Machine-learning estimates, not calculations

At the ML-predicted HSE06 level, the Ni–Pt complex (Ni_i–Pt_Si) in silicon (remark: shallow levels aren't counted) shows a (+1/0) CTL above the VBM of 0.25 eV.
According to ML-predicted HSE06, the F–Y complex (F_i–Y_Ga) in β-gallium oxide in C2/m has a binding energy E_b (positive if bound) for neutral pair from neutral constituents of 0.62 eV.
According to surrogate HSE06, an indium–gallium divacancy (V_In–V_Ga) in IGZO in P2/m (an ordered alloy) has a binding energy E_b (positive if bound) for V_Ga^{0} + V_In^{0} → (V_Ga–V_In)^{0} of 1.03 eV.
According to surrogate HSE06, a vacancy of As next to interstitial Na in cubic BAs in F-43m (remark: shallow levels aren't counted) has a (+1/0) CTL above the VBM of 0.58 eV.
According to ML-HSE06, the Sc–Ag complex (Sc_Hf–Ag_Hf) in ferroelectric orthorhombic hafnium oxide has a binding energy E_b (positive if bound) for Ag_Hf^{-2} + Sc_Hf^{-1} → (Ag_Hf–Sc_Hf)^{-3} of -0.13 eV.
At the ML-HSE06 level, the Cl–Ba complex (Cl_O–Ba_Zr) in monoclinic zirconia in P21/c shows a binding energy E_b (positive if bound) for Fermi level at the host's own trapped hole's level of 0.6 eV.
According to ML-predicted HSE06, K on Ga's site next to Y on Ga's site in wurtzite GaN in P63mc (remark: shallow levels aren't counted) has a (−1/−2) CTL above the VBM of 1.39 eV.
According to ML-predicted r2SCAN, diffusion of interstitial Nb in bixbyite yttrium oxide in Ia-3 (3+ charge state) has a migration barrier of 2.11 eV.